Estimates, from a fitted model

For each compound: ML-estimated Debye characteristic temperature [K]; ML-estimated volume per atom [Å³]; ML-estimated thermal conductivity [W m⁻¹ K⁻¹]; ML-estimated nanoindentation hardness [HV]; ML-estimated bulk modulus B [GPa]
CuN2 is 380 10.69 6.8 485 70
intermetallic Ni₀.₀₅Pt₀.₉₅ is 244 14.90 57 99 290
rubidium iron tin arsenide RbFe₂Sn₈As₈ is 220 24.2 1.19 281 47
scandium aluminum germanide ScAl₂Ge₂ is 361 19.25 35.0 426 80
cerium neodymium copper silicide Ce₀.₄Nd₀.₆Cu₂Si₂ is 388 16.43 25.6 652 110
cobalt chloride CoCl is 216 18.67 3.85 135 30
HgBi6S10 is 185 25.1 0.69 119 43
SrLi9Zn2Sb5 is 290 21.2 1.99 283 35
intermetallic Pd₀.₈Cr₂.₂ is 396 13.03 5.7 671 190
lanthanum gadolinium cobalt antimonide La₀.₁₆₆₆Gd₀.₀₀₃₄Co₄Sb₁₁.₆₄ is 308 23.0 7.0 547 100
Al0.25Bi3.75Te3 is 148 33.3 0.62 68 39
CeNaSb₃MnCu is 201 25.4 1.50 242 42
vanadium lead selenide VPbSe₂ is 172 22.5 1.37 178 57
intermetallic LuIn₅Co (space group P4/mmm, #123) is 242 21.6 49.5 209 80
DyAsLa is 239 27.5 5.4 302 67
intermetallic LaAgSn₂ is 232 25.6 16.6 220 66
lanthanum copper phosphide LaCuP is 340 20.3 2.66 480 90
Ca₃Rb₂Sb₄Sn is 182 36.0 1.11 179 27
cadmium ruthenium manganese oxide Cd₂Ru₁.₈Mn₀.₂O₇ is 418 11.89 3.28 820 170
intermetallic Y₃Sn₁₃Rh₄ is 256 22.1 10.2 379 90
LuCu3 is 253 15.44 48.6 356 100
intermetallic CaPd₂Bi₂ is 152 23.6 20.3 223 75
cobalt manganese tin antimonide Co₂MnSn₀.₄₅Sb₀.₅₅ is 368 13.57 35.7 623 160
erbium palladium germanide ErPd₂Ge₂ is 263 17.73 21.3 359 120